None of the values below was calculated or measured; each is a machine-learned estimate of what the named method would yield. Some random noise has been added.

For reference, the ML-HSE06 interstitial-to-cluster binding energy for the Ag interstitial attached to a vacancy with three Mg on neighbouring lattice sites in silicon (remark: all defects neutral) is 3.0 eV.
Modelling Pt on a host lattice site and the Sr_Ge substitutional defect side by side in Ge with ML-HSE06, one finds that the pairing energy (isolated neutral defects minus neutral pair, positive if bound) is 1.4 eV.
Evaluating the binding energy (neutral pair relative to its separate neutral parts, positive if bound) for substitutional In on the Si site next to Ru at a site normally held by Si in SiGe with ML-HSE06 gives 0.38 eV.
We consider Ge (Fd-3m) with substitutional C sitting right next to La on a host lattice site, for which the ML-HSE06 binding energy (neutral pair relative to its separate neutral parts, positive if bound) is 1.6 eV.
Using ML-HSE06, we find that the pair binding energy (neutral charge states, negative if unbound) for a defect pair in SiGe with one F atom in place of a host Si atom next to S substituting for Ge is 2.4 eV.
For the vacancy-centred AsS3V cluster in germanium, the total binding energy (fully separated minus clustered, neutral charge states throughout) at the ML-HSE06 level of theory is about 7.92 eV.
For the first-neighbour pair formed by Li at a site normally held by Ge and Nb substituting for Si in SiGe, ordered as zinc blende (the real alloy is random) (remark: all defects neutral), the ML-HSE06 pairwise binding energy is 3.57 eV.
Next is the nearest-neighbour pair of an interstitial Cr atom and the P-on-Ge substitution in SiGe, where ML-HSE06 puts the defect-pair binding energy (all species neutral, positive for attraction) at about 0.2 eV.
